Properties predicted by machine learning for materials that may not exist.

## Cu2O (110)/AlGa3N4 (010) [wurtzite (11-20)] interface
ML-r2SCAN+rVV10 results
remark: this method failed a lab check
work of separation: 1.91 J m-2

## V2AlC (0001)/YP (100) interface
ML-r2SCAN+rVV10 results
remark: this method failed a lab check
work of separation: 2.89 J m-2

## Mo2GaC (0001)/BaSnO3 (110) interface
ML-r2SCAN+rVV10 results
remark: this method failed a lab check
work of separation: 2.89 J m-2

## P4/mmm FePd(100) on F-43m AlSb(110)
ML-r2SCAN+rVV10 results
remark: this method failed a lab check
work of separation: 2.43 J m-2

## Pm-3m Pd3Sn(110) on R-3m Ba3V2O8(01-12)
ML-r2SCAN+rVV10 results
remark: this method failed a lab check
work of separation: 0.98 J m-2

## CuS2 (110)/NaCl (100) interface
ML-r2SCAN+rVV10 results
remark: this method failed a lab check
work of separation: 0.24 J m-2

## Sr2Ta2O7 (010)/HfS3 (001) interface
ML-r2SCAN+rVV10 results
remark: this method failed a lab check
work of separation: 0.35 J m-2

## ZrH2 (101)/AlGaN2 (010) [wurtzite (10-10)] interface, fit 4
ML-r2SCAN+rVV10 results
remark: this method failed a lab check
work of separation: 1.96 J m-2

## Cmcm SnSe(010) on I-4 Cu2ZnGeTe4(100)
ML-r2SCAN+rVV10 results
remark: this method failed a lab check
work of separation: 0.33 J m-2

## TaIr3 (111)/ZnAl2O4 (111) interface
ML-r2SCAN+rVV10 results
remark: this method failed a lab check
work of separation: 2.79 J m-2

## Gd2O3 (110)/Sr3Sn2O7 (100) interface
ML-r2SCAN+rVV10 results
remark: this method failed a lab check
work of separation: 1.55 J m-2

## Cmcm BaPdS2(010) on Cmcm CaTi2O4(001)
ML-r2SCAN+rVV10 results
remark: this method failed a lab check
work of separation: 1.39 J m-2

## hexagonal MoTe2 (0001)/MoSe2 (0001) interface, fit 2
ML-r2SCAN+rVV10 results
remark: this method failed a lab check
work of separation: 0.33 J m-2

## Be (0001)/CuBS2 (103) interface
ML-r2SCAN+rVV10 results
remark: this method failed a lab check
work of separation: 1.14 J m-2

## NaF (100)/CuInSe2 (101) interface, fit 3
ML-r2SCAN+rVV10 results
remark: this method failed a lab check
work of separation: 0.20 J m-2

## Hf2Ge (211)/Cu2HgGeS4 (001) interface
ML-r2SCAN+rVV10 results
remark: this method failed a lab check
work of separation: 2.23 J m-2

## HgI2 (001)/LaOF (100) interface
ML-r2SCAN+rVV10 results
remark: this method failed a lab check
work of separation: 0.29 J m-2

## TaSb2 (001)/Bi2S3 (100) interface
ML-r2SCAN+rVV10 results
remark: this method failed a lab check
work of separation: 1.73 J m-2

## ThRh3 (111)/Pr2O2Te (101) interface
ML-r2SCAN+rVV10 results
remark: this method failed a lab check
work of separation: 1.53 J m-2

## Fm-3m KF(100) on P63/mmc AlTi4N3(0001)
ML-r2SCAN+rVV10 results
remark: this method failed a lab check
work of separation: 1.00 J m-2

## YCuS2 (100)/GaAs (110) interface
ML-r2SCAN+rVV10 results
remark: this method failed a lab check
work of separation: 0.58 J m-2

## IrO2 (110)/LuVO4 (100) interface
ML-r2SCAN+rVV10 results
remark: this method failed a lab check
work of separation: 1.44 J m-2

## CoAl2O4 (111)/YCo5 (0001) interface
ML-r2SCAN+rVV10 results
remark: this method failed a lab check
work of separation: 2.84 J m-2

## ZnSnF6 (01-12)/Co2B (101) interface, fit 2
ML-r2SCAN+rVV10 results
remark: this method failed a lab check
work of separation: 0.86 J m-2